Machine-learning estimates, not calculations

We ran ML-predicted r2SCAN+rVV10 on C2/m NbSb2(10-1) on Pnma GeSe(100) (remark: this method failed a lab check: work of separation) and found that its ideal work of separation (W_sep) is 0.47 J/m².
We ran ML-predicted r2SCAN+rVV10 on I-43d Y2C3(100) on Pbca HfO2(010) (remark: this method failed a lab check: work of separation) and found that its ideal work of separation (W_sep) is 2.06 J/m².
We ran ML-predicted r2SCAN+rVV10 on LaRh2(111) (Fd-3m) on Co2Si(001) (Pnma) and found that its ideal work of separation (W_sep) is 3.13 J/m².
We ran ML-predicted r2SCAN+rVV10 on Ga2Te5(121) (I4/m) on SrHCl(001) (P4/nmm) and found that its ideal work of separation (W_sep) is 0.22 J/m².
We ran ML-predicted r2SCAN+rVV10 on Ca(111) on LiYF4(112) (scheelite structure) (remark: this method failed a lab check: a work of adhesion's change between two substrates) and found that its separation work is 0.6 J/m².
We ran ML-predicted r2SCAN+rVV10 on AgScO2(0001) (R-3m) on AlInP2(100) (P-4m2) [zincblende (110)] and found that its ideal work of separation (W_sep) is 1.7 J/m².
We ran ML-predicted r2SCAN+rVV10 on Fm-3m NbC(100) on P-1 HfZrO4(110) [baddeleyite (110)] (remark: this method failed a lab check: work of separation) and found that its ideal work of separation (W_sep) is 1.21 J/m².
We ran ML-predicted r2SCAN+rVV10 on Pt6Si5(001) (P2_1/m) on ZrSiSe(001) (P4/nmm) and found that its ideal work of separation (W_sep) is 0.9 J/m².
When Na(111) (Im-3m) on AuZn(111) (Pm-3m) is calculated with ML-predicted r2SCAN+rVV10, the ideal work of separation (W_sep) is 1.58 J/m².
We ran ML-predicted r2SCAN+rVV10 on Pm-3m TiRu(110) on Pnnm CaCl2(010) (remark: this method failed a lab check: work of separation) and found that its ideal work of separation (W_sep) is 0.95 J/m².
We ran ML-predicted r2SCAN+rVV10 on Fm-3m LiH(100) on Cmc21 BaMgF4(010) and found that its ideal work of separation (W_sep) is 0.56 J/m².
We ran ML-predicted r2SCAN+rVV10 on Pm-3m CoGa(111) on P4/mmm MnIr(112) and found that its ideal work of separation (W_sep) is 4.37 J/m².
When Bi3Se4(0001) (R-3m) on ZrS2(0001) (P-3m1) is calculated with ML-predicted r2SCAN+rVV10 (remark: this method failed a lab check: work of separation), the ideal work of separation (W_sep) is 0.27 J/m².
We ran ML-predicted r2SCAN+rVV10 on LaPb3(110) (Pm-3m) on Cu(110) (Fm-3m) and found that its ideal work of separation (W_sep) is 2.18 J/m².
We ran ML-predicted r2SCAN+rVV10 on Fm-3m NiSi2(110) on I-42m Cu2CdSnS4(001) (remark: this method failed a lab check: work of separation) and found that its ideal work of separation (W_sep) is 0.75 J/m².
We ran ML-predicted r2SCAN+rVV10 on P4/mcc TaTe4(100) on I-4 BAsO4(100) (remark: this method failed a lab check: work of separation) and found that its ideal work of separation (W_sep) is 0.25 J/m².